Sm<sub>3</sub>NbSe<sub>0.03</sub>S<sub>2.97</sub>O<sub>4</sub> [Pna2<sub>1</sub>] has an ML-estimated fundamental band gap of 2.58 electronvolts.
The ML-estimated energy gap of BaLi<sub>2</sub>SnO<sub>4</sub> is on the order of 4.6 electron volts.